Formula	Symmetry	Method	B_0 [GPa]
Co2MnRe	Cmcm, no. 63	ML-r²SCAN	214